Estimates from a network trained on simulations for possibly hypothetical materials (not first-principles results):

Calculations on FNO3Zn (Pnma) with ML-r2SCAN meta-GGA yield a Young's modulus of 57 GPa.
With ML-r2SCAN+rVV10, we obtain for As2CdPb2 (R-3m) a Young's modulus of 58 GPa.
With ML-r2SCAN+rVV10, we obtain for La4SbTe2V (P2/m) a Young's modulus of 74 GPa.
Calculations on Ca3Fe4MnMo4O16 (P2) with ML-r2SCAN+U yield a Young's modulus of 167 GPa.
Calculations on Mo4Sc (Cc) with ML-r2SCAN meta-GGA yield a Young's modulus of 196 GPa.
Calculations on Al4GaSbTe3 (C2/m) with ML-r2SCAN+D4 yield a Young's modulus of 37.7 GPa.
With ML-r2SCAN meta-GGA, we obtain for Ni2SnSe2S (Cc) a Young's modulus of 63 GPa.
With ML-r2SCAN meta-GGA, we obtain for InS2Ta (P-3m1) a Young's modulus of 66 GPa.
Calculations on Al5CuPd3Y4 (P-1) with ML-r2SCAN meta-GGA yield a Young's modulus of 109 GPa.
With ML-r2SCAN+U, we obtain for Bi3Mn2N7 (P2_1) a Young's modulus of 77 GPa.
With ML-r2SCAN meta-GGA, we obtain for Ba4Zr4Zn4Ni3Pd (Cmmm) a Young's modulus of 47.4 GPa.
With ML-r2SCAN+rVV10, we obtain for Ag2InRbTe4 (I4mm) a Young's modulus of 32.1 GPa.